| formula | symmetry | theory | valence spin splitting [meV] |
|---|---|---|---|
| Rb4Al2SnSe2S8 | P21 | ML-r2SCAN + spin-orbit coupling | 3.44 |